According to ML-r²SCAN+rVV10, amorphous B₃₁C₂₉N₄₀ (mass density 2.477 g cm⁻³) (remark: a learned potential made the glass) has a Young modulus of 255 GPa.
At the ML-r2SCAN meta-GGA level, the Sr-Ni compound SrNi₃ (Pmmn) shows an unscreened plasma frequency of 3.3 eV.
According to ML-r2SCAN meta-GGA, the Rh-Pt-Cu-Zn compound RhPtCuZn (F-43m) has a bulk elastic modulus of 207 GPa.
According to ML-r2SCAN meta-GGA, the hafnium titanium oxide Hf₇Ti₂O₁₈ (Im-3m) has a shear modulus of 102 GPa.
According to ML-r²SCAN+rVV10, amorphous Sb68Ba32 oxide (remark: a learned potential made the glass) has a per-atom formation energy of -2.0 eV atom⁻¹.
According to ML-r2SCAN meta-GGA, the (0001) surface of zirconium gold tin carbide Zr₄AuSnC₂ (P-6m2) has a work function Φ of 4.4 eV.
At the ML-HSE06 + SOC level, an In₀.₃₁₂₅Al₀.₃₁₂₅Ga₀.₃₇₅As₀.₂₅P₀.₇₅/GaAs₁₋ₓPₓ (x = 0.3125) heterostructure (substrate: In₀.₁₈₇₅Al₀.₈₁₂₅P(001)) (remark: this method failed a lab check) shows a conduction band offset (GaAs₀.₆₈₇₅P₀.₃₁₂₅ relative to In₀.₃₁₂₅Al₀.₃₁₂₅Ga₀.₃₇₅As₀.₂₅P₀.₇₅) of 0.1 eV.
At the ML-r²SCAN+rVV10 level, the interchange of one Ga atom and one P atom in gallium phosphide (F-43m) (charge: 0) shows an energy required to interchange two atoms on nearby lattice sites of 3.1 eV.
At the ML-r2SCAN meta-GGA level, technetium in ruthenium at 850 K shows a Gibbs free energy of grain boundary segregation of -0.1 eV.
According to ML-r²SCAN+rVV10 with HSE06 band edges, the SrN₆(011) (Fddd)/ZnO(10-10) (P6₃mc) heterojunction has a valence band offset (SrN₆ relative to ZnO) of -0.2 eV.
At the ML-r2SCAN meta-GGA level, the (021) surface of magnesium zinc oxide Mg₅ZnO₆ (C2/m) shows a specific surface energy of 1.4 J/m².
According to ML-r2SCAN meta-GGA, the (110) surface of Fe2CoAuN (P4/mmm) has a specific surface energy of 1.8 J/m².
According to ML-r²SCAN with HSE06's shift, amorphous Hf₀.₄₁Ta₀.₂₇Y₀.₂₅La₀.₀₇O₁.₉₇₅ (remark: a learned potential made the glass; this method failed a lab check) has an estimated Tauc band gap of 5.1 eV.
According to ML-r²SCAN+rVV10, the cesium magnesium thallium bromide CsMgTlBr₄ (P2₁) has a hole effective mass m_h* of 2.6 m_e.
At the ML-r²SCAN with HSE06 band edges level, nitrogen on the oxygen site (N_O) in barium neodymium gallium oxide BaNdGaO₄ (P2₁2₁2₁) (remark: further charges may be stable; 4f levels left out) shows a (-/0) defect level above the top of the valence band of 2.2 eV.
According to ML-r²SCAN with HSE06 band edges, the Ge(110)–PdZn interface (remark: this method failed a lab check) has a barrier height Φ_Bn of 0.5 eV.
According to ML-r2SCAN meta-GGA, the uranium iron carbide U₂Fe₂C₃ (P3m1) has an E_f of -0.1 eV atom⁻¹.
At the ML-r²SCAN+rVV10 level, Cs₃BS₃ (R-3c) shows an isotopically pure average lattice thermal conductivity at 300 K (r2SCAN, BTE) of 0.4 W m⁻¹ K⁻¹.
According to ML-r2SCAN meta-GGA, the Zn-Mg compound ZnMg₈ (I4/mmm) has an E_f of 0.0 eV atom⁻¹.
According to ML-r2SCAN meta-GGA, the La-Mg-In compound LaMgIn₂ (Cmcm) has an estimated VBM–CBM gap of 0.0 eV.
According to ML-r²SCAN+U, the scandium molybdenum oxide ScMoO₄ (P-3m1) (remark: without LO-TO splitting) has a highest Γ-point phonon frequency of 894 1/cm.
At the ML-r2SCAN meta-GGA level, the (100) surface of CaNiSi₂O₆ clinopyroxene shows a H₂O adsorption energy (r2SCAN) of -1.0 eV.
At the ML-r2SCAN meta-GGA level, the interchange of one Ru atom and one Au atom in Zn-Ru-Pt-Au compound Zn₃Ru₃Pt₇Au (P-6m2) (charge: 0) shows an energy required to interchange two atoms on nearby lattice sites of -0.1 eV.
According to ML-r²SCAN+rVV10 with HSE06 band edges, a Pd(110) contact to 1L-PtTe₂ (remark: this method failed a lab check) has a barrier height Φ_Bn of 1.0 eV.